Crystal; Space group; Functional; Remark; Result
trigonal CaZn2P2 (0001) covered by cubic TbHg (111); -; ML-r²SCAN+rVV10 with HSE06 band edges; "this method failed a lab check; 4f levels left out"; electron barrier 0.7 eV
AlP0.5625Sb0.4375/Al0.4375Ga0.5625As0.5Sb0.5 heterojunction, strained to InP (001); -; ML-HSE06 + SOC; this method failed a lab check; electron barrier from the first layer into the second 0.4 eV
CdV2O4; No. 70; ML-r²SCAN+U; -; electron effective mass 4 m_e
YZrRu2; No. 225; ML-r²SCAN; -; plasma frequency 5.9 eV